Estimates for ideal, clean interfaces

| compound | theory | work of separation [J/m²] |
|---|---|---|
| Pnma Co2Si(101) on P6/mmm YbSi2(10-11) | surrogate r2SCAN+rVV10 | 3.43 |